orthorhombic Y₇Cu₇Sn₆B₁₄Ir₂₁ [Fmmm]; ML-r2SCAN meta-GGA; average phonon frequency ⟨ω⟩: 237 cm-1
HgFeF5 [C2/c]; ML-r2SCAN+rVV10; average phonon frequency ⟨ω⟩: 246 cm-1
rhombohedral YGaSe₂ [R3̄m]; ML-r2SCAN+rVV10; average phonon frequency ⟨ω⟩: 118 cm-1
tetragonal HfZnSi₂ [I4̄2m]; ML-r2SCAN meta-GGA; average phonon frequency ⟨ω⟩: 215 cm-1
hexagonal hafnium tin carbide (Hf₂SnC) [P6₃/mmc]; ML-r2SCAN meta-GGA; average phonon frequency ⟨ω⟩: 239 cm-1
monoclinic K₂DyP₂S₇ [C2]; ML-r2SCAN+rVV10; average phonon frequency ⟨ω⟩: 234 cm-1
monoclinic C₁₀H₁₆O₃ [P2₁]; ML-r2SCAN meta-GGA; average phonon frequency ⟨ω⟩: 1122 cm-1
MgIn2CN4 [I-42m]; ML-r2SCAN meta-GGA; average phonon frequency ⟨ω⟩: 473 cm-1
hexagonal Ca₅La₃₅InGa₇Sb₂₁Pd₃ [P6₃/mcm]; ML-r2SCAN meta-GGA; average phonon frequency ⟨ω⟩: 99 cm-1
Ba3HfO5 [Cmce]; ML-r2SCAN meta-GGA; average phonon frequency ⟨ω⟩: 236 cm-1
monoclinic Ba₂VSe₄ [P2₁/m]; ML-r2SCAN+rVV10; average phonon frequency ⟨ω⟩: 128 cm-1
Ba6GaGe3N9 [Pc]; ML-r2SCAN meta-GGA; average phonon frequency ⟨ω⟩: 286 cm-1
tetragonal Ga₂TeSe₂ [I4₁md]; ML-r2SCAN+rVV10; average phonon frequency ⟨ω⟩: 151 cm-1
rhombohedral MgTe₆Se₁₃ [R3̄]; ML-r2SCAN meta-GGA; average phonon frequency ⟨ω⟩: 116 cm-1
monoclinic Hg₂Ag₃RuO₆ [C2/m]; ML-r2SCAN meta-GGA; average phonon frequency ⟨ω⟩: 265 cm-1
rhombohedral rubidium hexafluoroantimonate (RbSbF₆) [R3̄]; ML-r2SCAN meta-GGA; average phonon frequency ⟨ω⟩: 273 cm-1
CsRbCa2P2 [P4mm]; ML-r2SCAN+rVV10; average phonon frequency ⟨ω⟩: 146 cm-1
cubic potassium bromide (KBr) [Fm3̄m]; ML-r2SCAN+rVV10; average phonon frequency ⟨ω⟩: 94 cm-1
Ra2MgCuY2F14 [C2/c]; ML-r2SCAN+U; average phonon frequency ⟨ω⟩: 251 cm-1
RaCoRuO6 [P312]; ML-r2SCAN meta-GGA; average phonon frequency ⟨ω⟩: 374 cm-1
monoclinic BaVSe₄ [Pc]; ML-r2SCAN meta-GGA; average phonon frequency ⟨ω⟩: 141 cm-1
monoclinic CeP₆Os₄S₆ [Pc]; ML-r2SCAN meta-GGA; average phonon frequency ⟨ω⟩: 284 cm-1
cubic SrTaF₇ [Pa3̄]; ML-r2SCAN meta-GGA; average phonon frequency ⟨ω⟩: 293 cm-1
orthorhombic bismuth selenobromide (BiSeBr) [Pnma]; ML-r2SCAN+rVV10; average phonon frequency ⟨ω⟩: 103 cm-1
rhombohedral In₃Pd₃S₈ [R3]; ML-r2SCAN meta-GGA; average phonon frequency ⟨ω⟩: 193 cm-1
triclinic Ba₈TiSiRhO₁₄ [P1̄]; ML-r2SCAN meta-GGA; average phonon frequency ⟨ω⟩: 280 cm-1
orthorhombic ordered CdTe₀.₇₅S₀.₂₅ [Pmn2₁]; ML-r2SCAN+rVV10; average phonon frequency ⟨ω⟩: 118 cm-1
triclinic Ca₂PbF₆ [P1]; ML-r2SCAN+U; average phonon frequency ⟨ω⟩: 225 cm-1
trigonal SbSe₂ [P3̄m1]; ML-r2SCAN+rVV10; average phonon frequency ⟨ω⟩: 118 cm-1
tetragonal Y₂PdO₄ [P4/ncc]; ML-r2SCAN meta-GGA; average phonon frequency ⟨ω⟩: 320 cm-1
monoclinic Ca₈Fe₂Ru₂S₁₃ [C2/m]; ML-r2SCAN+U; average phonon frequency ⟨ω⟩: 202 cm-1
tetragonal Cr₅N₃ [I4/mcm]; ML-r2SCAN meta-GGA; average phonon frequency ⟨ω⟩: 354 cm-1